# ML estimates for materials that may not exist

crystal  space group  method  σ_abs/V for a small spherical nanoparticle in water at λ = 400–700 nm [μm²/μm³]
Tb5Cu16Si12Mo18Se24  Cm, no. 8  ML-r2SCAN meta-GGA  9.1